an ML model of a learned potential predicts that amorphous Ge58Te35Si7 has a density of 5.01 g/cm³. ML-DFT-r2SCAN predicts that Hf2Pd on GaN(10-10) has an interface energy of -0.54 J/m². ML-r2SCAN+rVV10 predicts that PbBiAuS3 [R3m] has a hole mass of 0.76 m_e. ML-DFT-r2SCAN gives C49-TiSi2 on O-terminated diamond(111) an interface energy of -5.16 J/m². ML-DFT-r2SCAN gives a (102) slab of intermetallic Lu2Co3NiTl2 [No. 25] a surface energy of 1.26 J/m². ML-r2SCAN+rVV10 predicts that Sn-ended Ti2SnC(0001) with a Cr(110) overlayer (remark: this method failed a lab check) has a work of separation of 3.18 J/m². ML-r2SCAN+rVV10 with HSE06 band edges predicts that BeAl2O4(100) with a Pd(001) overlayer has an electron barrier of 5.70 eV. ML-DFT-r2SCAN gives MoAl5 on AlSb(110) an interface energy of 1.26 J/m². ML-r2SCAN+rVV10 predicts that MgGa2H2F6 [No. 164] has an energy of formation of -2.45 eV per atom. ML-r2SCAN+rVV10 predicts that Fm-3m BaSe(100) with a F-43m AlAs(110) overlayer (remark: this method failed a lab check) has a work of separation of 0.39 J/m². ML-r2SCAN+rVV10 gives AgCdGaTe3 [Pna21] a mean lattice thermal conductivity with one isotope of each element at 300 K by the Boltzmann equation in r2SCAN of 1.32 W/(m K). ML-DFT-r2SCAN gives a stack with a mixed oxide of magnesium (75%) and lead (25%) between amorphous SiO2 and amorphous HfO2 (remark: a learned potential made the glass; this method failed a lab check; the HfO2 is largely crystalline) a threshold shift of -0.549 V. ML-DFT-r2SCAN predicts that amorphous B2O3-Al2O3-SiO2-P2O5 (28.6 mol% Al2O3, 21.4 mol% SiO2 and 5.4 mol% P2O5, balance B2O3) (remark: a learned potential made the glass) has a static dielectric constant of 4.55. ML-r2SCAN with hybrid band edges predicts that amorphous Ba0.9Sc0.1O1.05 on Si (remark: a learned potential made the glass; this method failed a lab check) has an electron barrier of 0.85 eV. ML-r2SCAN, quasi-harmonic to first order gives double perovskite Ca2GaTaO6 a mean linear thermal expansion at 300 K by r2SCAN of 8.2 10⁻⁶/K. ML-DFT-r2SCAN predicts that SrFe2As2 (strontium iron arsenide) [No. 139] has a resistivity at 300 K of 74 μΩ cm. ML-r2SCAN+rVV10 predicts that NaAg2Fe5S9 (sodium silver iron sulfide) [No. 4] (absolute temperature 300 K) has an isotopically pure lattice thermal conductivity of 0.80 W/(m K). an ML model of a dielectric-dependent hybrid + spin-orbit coupling predicts that the junction between La0.5Bi0.5InO3 and LaAl0.5Y0.5O3, (001) orientation, at the in-plane lattice constant of KTaO3 (remark: this method failed a lab check) has an electron barrier from the first layer into the second of 1.84 eV. ML-DFT-r2SCAN predicts that K2BaSi2Sb4Se12 [P21] has a shear modulus of 9.4 GPa. ML-r2SCAN+rVV10 predicts that Cr(110) on Si-ended V3Si(111) (A15 structure) (remark: this method failed a lab check) has a work of separation of 3.96 J/m². ML-DFT-r2SCAN gives Al and Rh on each other's sites in La3Al2RhO9 [P-3m1] (charge: 0) an energy to exchange two nearby atoms of 0.21 eV. ML-r2SCAN+rVV10 with HSE06 band edges gives the P2/c MgWO4(110)/P4_12_12 SiO2(001) heterojunction, coincidence cell 2 a valence offset (film less substrate) of 0.08 eV. ML-RPBE gives a (110) slab of intermetallic TaOs3 [No. 221] an adsorption energy of O by RPBE of -1.00 eV. ML-r2SCAN+rVV10 predicts that amorphous Nb2O5-SiO2-TiO2 (27.9 mol% SiO2 and 8.2 mol% TiO2, balance Nb2O5) (remark: a learned potential made the glass) has a formation energy of -2.87 eV/atom.